Values estimated by a neural network for materials that may not exist (not first-principles results).

According to ML-r²SCAN, Mg8TiSn2 [C2/m] has a plasma frequency of 3.10 eV.

At the ML-r²SCAN+rVV10 with HSE06 band edges level, cubic KMgF3 (110) deposited on cubic ZnTe (110) shows a VBM of KMgF3 relative to ZnTe of -5.85 eV.